According to ML-r2SCAN+rVV10, HfN(100) with a Be(0001) overlayer, fit 2 (remark: this method failed a lab check) has a work per unit area to separate the interface into two free surfaces of 2.49 J/m2.